Formula	Functional	Remark	Density [g/cm³]
a-Al₆₃Fe₁₀B₂₇ (at.%)	ML-DFT-r2SCAN	a learned potential made the glass	3.55
a-Ta₅₂Ti₂₃Zr₁₉W₆ (at.%)	ML-DFT-r2SCAN	a learned potential made the glass	11.73